cobalt aluminide (111) [Pm-3m] on top of copper (100) [Fm-3m] by ML-r2SCAN+rVV10 (remark: this method failed a lab check) -> W_sep 3.78 J/m²
C2/m NbAs2(20-1) on Fm-3m GeTe(100) by ML-r2SCAN+rVV10 (remark: this method failed a lab check) -> W_sep 0.94 J/m²
CaMg2Sb2 (0001) [P-3m1] on top of gallium fluoride (01-12) [R-3c], lattice match 2 by ML-r2SCAN+rVV10 (remark: this method failed a lab check) -> W_sep 0.83 J/m²
I4/mcm CuAl2(211) on P-3m1 ZrSe2(0001) by ML-r2SCAN+rVV10 (remark: this method failed a lab check) -> W_sep 0.68 J/m²
P-3m1 ZrTe2(0001) on P-3m1 CaZn2As2(0001) by ML-r2SCAN+rVV10 (remark: this method failed a lab check) -> W_sep 0.46 J/m²
iridium oxide (110) [P42/mnm] on top of LuPd (110) [Pm-3m] by ML-r2SCAN+rVV10 (remark: this method failed a lab check) -> W_sep 4.16 J/m²
Fddd Sc2S3(001) on F-43m SiSn(110) by ML-r2SCAN+rVV10 (remark: this method failed a lab check) -> W_sep 0.76 J/m²
lead sulfide (110) [Fm-3m] on top of copper aluminum ditelluride (110) [I-42d] by ML-r2SCAN+rVV10 (remark: this method failed a lab check) -> W_sep 0.89 J/m²
P4/nmm NaMgAs(001) on Fm-3m RbH(100) by ML-r2SCAN+rVV10 (remark: this method failed a lab check) -> W_sep 0.36 J/m²
Zr5Te4 (110) [I4/m] on top of indium oxide (110) [Ia-3] by ML-r2SCAN+rVV10 (remark: this method failed a lab check) -> W_sep 1.73 J/m²
C2/m Pt3Si(10-1) on P21/m MoTe2(001) by ML-r2SCAN+rVV10 (remark: this method failed a lab check) -> W_sep 1.04 J/m²
Ti2AlN (0001) [P63/mmc] on top of zirconium triselenide (001) [P21/m] by ML-r2SCAN+rVV10 (remark: this method failed a lab check) -> W_sep 3.30 J/m²
gold (111) [Fm-3m] on top of In6WO12 (0001) [R-3] by ML-r2SCAN+rVV10 (remark: this method failed a lab check) -> W_sep 0.77 J/m²
ruthenium diphosphide (001) [Pnnm] on top of indium phosphide (110) [F-43m] by ML-r2SCAN+rVV10 (remark: this method failed a lab check) -> W_sep 1.66 J/m²
Ca3BiN (100) [Pm-3m] on top of germanium monosulfide (001) [Pnma] by ML-r2SCAN+rVV10 (remark: this method failed a lab check) -> W_sep 1.23 J/m²
Ba2ZnO3 (001) [C2/c] on top of Sr3P2O8 (01-12) [R-3m] by ML-r2SCAN+rVV10 (remark: this method failed a lab check) -> W_sep 1.09 J/m²